Estimates for ideal, clean interfaces

the cubic ScSb(100)/hexagonal ScB2(10-11) interface was studied in ML-r2SCAN+rVV10, where its work of separation equals 1.74 J/m².
Within ML-r2SCAN+rVV10, the β-ThCl4(101)/tetragonal Ca4As2O(101) interface is found to have a work of separation of 0.67 J/m².
Pcca BiGaO3(010) on P-6m2 GaSe(0001) was studied in ML-r2SCAN+rVV10, where its work of separation equals 0.24 J/m².
the tetragonal Nb3B2(111)/trigonal La2O3(0001) interface was studied in ML-r2SCAN+rVV10 (remark: this method failed a lab check: work of separation), where its work of separation equals 1.84 J/m².
Within ML-r2SCAN+rVV10, the orthorhombic Ca2Si(100)/orthorhombic Rb2ZnCl4(011) interface is found to have a work of separation of 0.52 J/m².
the cubic LaZn(110)/tetragonal CuGaS2(110) interface was studied in ML-r2SCAN+rVV10 (remark: this method failed a lab check: work of separation), where its work of separation equals 1.9 J/m².
R-3m Pt2Te3(0001) on Fm-3m CaS(100) was studied in ML-r2SCAN+rVV10 (remark: this method failed a lab check: work of separation), where its work of separation equals 0.33 J/m².
the cubic PbSe(100)/monoclinic Li3TaO4(001) interface was studied in ML-r2SCAN+rVV10, where its work of separation equals 0.58 J/m².
the A15 Nb3Au(111)/β-Co(111) interface was studied in ML-r2SCAN+rVV10, where its work of separation equals 4.03 J/m².
Within ML-r2SCAN+rVV10, the rhombohedral Y2C(0001)/cubic CoSi(100) interface is found to have a work of separation of 3.32 J/m².
the orthorhombic Mo2C(010)/cubic TbHg(111) interface was studied in ML-r2SCAN+rVV10, where its work of separation equals 3.67 J/m².
the hexagonal YSi2(11-20)/tetragonal Sn(110) interface was studied in ML-r2SCAN+rVV10, where its work of separation equals 1.17 J/m².
Within ML-r2SCAN+rVV10, P6/mmm SrAg5(11-21) on R-3c Al2O3(0001) (remark: this method failed a lab check: work of separation) is found to have a work of separation of 1.55 J/m².
Within ML-r2SCAN+rVV10, the tetragonal BaMoO4(001)/orthorhombic BaZnF4(010) interface is found to have a work of separation of 0.57 J/m².
Pm-3m BaZrO3(100) on I4/mcm KN3(001) was studied in ML-r2SCAN+rVV10, where its work of separation equals 0.74 J/m².
the cubic TaC(100)/tetragonal W2B(101) interface was studied in ML-r2SCAN+rVV10, where its work of separation equals 3.71 J/m².